Rough figures, taken from calculations and perturbed at random

approximate HSE06 gives Ca on Al's site next to Zn on Al's site in wurtzite AlN [P63mc] a binding energy of the complex (positive means attraction) for (Ca_Al–Zn_Al)′ from Ca_Al× + Zn_Al′ of 0.36 eV.